Estimates, from a fitted model

ML-estimated refraction index
RbZrF₅ 1.44
PtNa₂F₆ 1.50
Sm₀.₈₅La₀.₁₅PO₄ 1.79
Cr₃Mn₂K₂O₁₂ 2.11
Co₂Rb₃C₁₀N₁₂ 1.52
LaCa₃Sb₃ 3.63
NaAlLi2CO5 1.55
SrDyHSO5 1.74
RbNaO 1.73
Ca₀.₃₁Sr₀.₃₆₁Fe₀.₀₁₉Ba₀.₃₁F₂ 1.44
Sr(BrO3)2 1.69
TePBr₃F₆ 1.69
KClP₂N₂ 1.89
MgEu₂Te₂S₂O₁₄ 1.77
ScSr₂Cl₇ 1.71
NdTbS₃ 2.78
Li₉Al₂As₃PbS₁₆ 2.25
NaAlGe₂O₆ 1.74
CsBaF3 1.46
Cr6Fe2O21 2.17
Rb3TeCdBr9 1.98
Nd₄Au₂C₀.₀₉O₈.₉₁ 2.23
CuSrAs₂O₇ 1.76
H₁₂K₂O₁₄S₂Sr 1.47
SH₄S₃ 1.82